Machine-learning estimates for known or invented materials (not first-principles results).

We ran ML-r²SCAN+rVV10, without spin-orbit coupling, over all directions on C20H18N4O4 (space group P-1) and found that its average electron effective mass is 6 m₀.
We ran ML-r2SCAN on YCd3As3 (space group Ama2) and found that its average electron effective mass is 0.25 m₀.
When BaCuCrS3 (space group P2_1/m) is calculated with ML-r2SCAN, the average electron effective mass is 1.9 m₀.
When Ca4Mg2CdO7 (space group Cm) is calculated with ML-r2SCAN, the average electron effective mass is 0.5 m₀.
When InAlV2O8 (space group C2/m) is calculated with ML-r2SCAN, the average electron effective mass is 4 m₀.
We ran ML-r2SCAN on Rb2SnTeO6 (space group R3) and found that its average electron effective mass is 0.5 m₀.
When Y2Mo2O7 (space group I41/a) is calculated with ML-r²SCAN+U, the average electron effective mass is 1.4 m₀.
When CaTlMoP3RuO17 (space group P-1) is calculated with ML-r2SCAN, the average electron effective mass is 6 m₀.
When Ac4Mg9Zn3Sb8N4 (space group P422) is calculated with ML-r²SCAN+rVV10, the average electron effective mass is 0.3 m₀.
We ran ML-r2SCAN on CaCuTeF (space group P4/nmm) and found that its average electron effective mass is 0.6 m₀.
We ran ML-r²SCAN+rVV10 on Sn6GeF16 (space group C2/c) and found that its average electron effective mass is 1.5 m₀.
When Rb4SrBeCd2Br12 (space group P-1) is calculated with ML-r²SCAN+rVV10, the average electron effective mass is 0.4 m₀.
We ran ML-r²SCAN+rVV10 on Na(NH3)Cl (space group Cmc2_1) and found that its average electron effective mass is 0.5 m₀.
We ran ML-r2SCAN on KPS2 (space group I-42d) and found that its average electron effective mass is 1.2 m₀.
When cesium iodide (space group Pm-3m) is calculated with ML-r²SCAN+rVV10, the average electron effective mass is 0.4 m₀.
We ran ML-r2SCAN on NaH3F4 (space group R-3c) and found that its average electron effective mass is 0.6 m₀.